# A fitted model's guesses (not simulated directly)

[ML-r2SCAN+rVV10 with HSE06 band edges] tetragonal K₂PtCl₄(111)/trigonal SiO₂(011̄1) interface: valence offset (film less substrate) = 3.08 eV
[ML-r2SCAN+rVV10 with HSE06 band edges] tetragonal SnO(001)/monoclinic Ta₂O₅(110) interface: valence offset (film less substrate) = 2.42 eV
[ML-r2SCAN+rVV10 with HSE06 band edges] cubic ZnSe(110)/trigonal AgScSe₂(0001) interface, coincidence cell 2: valence offset (film less substrate) = -1.31 eV
[ML-r2SCAN+rVV10 with HSE06 band edges] tetragonal MgAs₄(101)/c-BN(110) interface: valence offset (film less substrate) = 2.52 eV
[ML-r2SCAN+rVV10 with HSE06 band edges] I4/mmm Ba2SnO4(001) on Amm2 La4O4Se3(010), fit 2: valence offset (film less substrate) = -1.18 eV
[ML-r2SCAN+rVV10 with HSE06 band edges] P21/c As2Se3(010) on I-42d AgGaTe2(101): valence offset (film less substrate) = -0.72 eV
[ML-r2SCAN+rVV10 with HSE06 band edges] cubic ZnSe₂(100)/tetragonal PrSF(001) interface, coincidence cell 2 (remark: 4f levels left out): valence offset (film less substrate) = 1.55 eV
[ML-r2SCAN+rVV10 with HSE06 band edges] trigonal HfS₂(0001)/rhombohedral Al₄C₃(0001) interface: valence offset (film less substrate) = -1.10 eV
[ML-r2SCAN+rVV10 with HSE06 band edges] P42/nmc HfO2(001) on Cmc21 Bi2GeO5(100): valence offset (film less substrate) = -0.47 eV
[ML-r2SCAN+rVV10 with HSE06 band edges] rhombohedral CrCl₃(0001)/orthorhombic Sb₂Se₃(100) interface: valence offset (film less substrate) = -2.83 eV
[ML-r2SCAN+rVV10 with HSE06 band edges] F-43m AlAs(110) on Cmc21 SrBi2Ta2O9(100): valence offset (film less substrate) = 2.52 eV
[ML-r2SCAN+rVV10 with HSE06 band edges] trigonal Te(101̄0)/cation-ordered rock-salt Li₃NbO₄(100) interface: valence offset (film less substrate) = 2.83 eV
[ML-r2SCAN+rVV10 with HSE06 band edges] rhombohedral NaYS₂(0001)/tetragonal LaOF(100) interface: valence offset (film less substrate) = 1.08 eV
[ML-r2SCAN+rVV10 with HSE06 band edges] olivine-type Ca₂GeO₄(100)/cubic SrTiO₃(110) interface, coincidence cell 3: valence offset (film less substrate) = -0.47 eV
[ML-r2SCAN+rVV10 with HSE06 band edges] anti-Ruddlesden–Popper Ca₄Bi₂O(001)/tetragonal BaHI(001) interface: valence offset (film less substrate) = 2.55 eV
[ML-r2SCAN+rVV10 with HSE06 band edges] rhombohedral La₄Ti₃O₁₂(0001)/tetragonal CuGaSe₂(101) interface: valence offset (film less substrate) = -1.94 eV
[ML-r2SCAN+rVV10 with HSE06 band edges] orthorhombic RbO(001)/hexagonal MoS₂(0001) interface: valence offset (film less substrate) = 0.36 eV
[ML-r2SCAN+rVV10 with HSE06 band edges] monoclinic Ga₂O₃(100)/tetragonal ZnSnP₂(110) interface: valence offset (film less substrate) = -2.58 eV
[ML-r2SCAN+rVV10 with HSE06 band edges] I-42d CuInS2(110) on C2/m AlNbO4(20-1), fit 2: valence offset (film less substrate) = 1.89 eV
[ML-r2SCAN+rVV10 with HSE06 band edges] cubic Si(110)/hexagonal CdS(101̄0) interface: valence offset (film less substrate) = 1.44 eV
[ML-r2SCAN+rVV10 with HSE06 band edges] cubic K₂O(110)/monoclinic Sc₂Si₂O₇(010) interface: valence offset (film less substrate) = 2.15 eV
[ML-r2SCAN+rVV10 with HSE06 band edges] Pnma SnS(100) on P-4m2 CdZnTe2(100) [zincblende (110)], fit 2: valence offset (film less substrate) = 0.49 eV
[ML-r2SCAN+rVV10 with HSE06 band edges] cubic BaO(100)/cubic CdTe(100) interface: valence offset (film less substrate) = -0.96 eV
[ML-r2SCAN+rVV10 with HSE06 band edges] orthorhombic SnS(100)/tetragonal Bi₂O₂Se(101) interface: valence offset (film less substrate) = 0.73 eV